Approximate values from a learned model for materials that may not exist (not calculations):

ML-r2SCAN meta-GGA predicts that CdLi₂O₄Zr [Pnma] (300 K) has an isotopically pure lattice thermal conductivity of 4 W/(m K).
ML-r2SCAN meta-GGA predicts that CrLiO₄Sn [P-1] (300 K) has an isotopically pure lattice thermal conductivity of 16 W/(m K).
ML-r2SCAN meta-GGA predicts that Si3As4 [Fmmm] has a mean lattice thermal conductivity with one isotope of each element at 300 K by the Boltzmann equation in r2SCAN of 16 W/(m K).
ML-r²SCAN+U gives C₇H₁₂O₂ [P2₁] (300 K) an isotopically pure lattice thermal conductivity of 1.5 W/(m K).
ML-r²SCAN+U predicts that Cr₄MgMo₂O₁₂ [C2] (300 K) has an isotopically pure lattice thermal conductivity of 14 W/(m K).
ML-r2SCAN meta-GGA gives Ga₂MoO₆ [P2/c] (300 K) an isotopically pure lattice thermal conductivity of 4 W/(m K).
ML-r²SCAN+U predicts that CaLa₂O₆Sn [R-3] (300 K) has an isotopically pure lattice thermal conductivity of 1.8 W/(m K).
ML-r²SCAN+rVV10 predicts that NiP2S6 [C2] (at 300 K) has an isotopically pure lattice thermal conductivity of 10 W/(m K).
ML-r2SCAN meta-GGA gives NORhZn [P3m1] (temperature: 300) a mean lattice thermal conductivity with one isotope of each element at 300 K by the Boltzmann equation in r2SCAN of 49 W/(m K).
ML-r²SCAN+rVV10 predicts that Ga2SeS2 [P3m1] (temperature: 300) has a mean lattice thermal conductivity with one isotope of each element at 300 K by the Boltzmann equation in r2SCAN of 10 W/(m K).
ML-r²SCAN+rVV10 predicts that Cs₄CuGaPo₄ [P4/m] (temperature: 300) has a mean lattice thermal conductivity with one isotope of each element at 300 K by the Boltzmann equation in r2SCAN of 0.3 W/(m K).
ML-r2SCAN meta-GGA gives HgMgTe₂ [I-42d] a mean lattice thermal conductivity with one isotope of each element at 300 K by the Boltzmann equation in r2SCAN of 0.9 W/(m K).
ML-r2SCAN meta-GGA predicts that Ag₂B₄Te₇ [Fdd2] (temperature: 300) has a mean lattice thermal conductivity with one isotope of each element at 300 K by the Boltzmann equation in r2SCAN of 0.6 W/(m K).
ML-r2SCAN meta-GGA gives Na3AuTe2 [P1] (at 300 K) an isotopically pure lattice thermal conductivity of 0.6 W/(m K).
ML-r²SCAN+rVV10 gives Ge₇Se₈Sn [R3m] (300 K) an isotopically pure lattice thermal conductivity of 2.6 W/(m K).
ML-r2SCAN meta-GGA predicts that MgSnSr [Pnma] has a mean lattice thermal conductivity with one isotope of each element at 300 K by the Boltzmann equation in r2SCAN of 2.9 W/(m K).